Estimated by a model fitted to DFT

Compound	Theory	Remark	Work of separation [J/m²]
Al(001) on TiAl-ended Ti3AlN(111) (antiperovskite structure)	surrogate r²SCAN+rVV10	this method has passed no lab check, and failed one on pairs that react	3.24
Fm-3m CoSi2(111) on C2/m In2Ge2O7(010)	surrogate r²SCAN+rVV10	this method failed a lab check: work of separation	1.93
Sr2Ru3O10 (10-1) (C2/m) on SrPd2 (100) (Fd-3m)	surrogate r²SCAN+rVV10	-	3.03
CdS (0001)B (P63mc) on Ba2NF (01-12) (R-3m)	surrogate r²SCAN+rVV10	-	1.5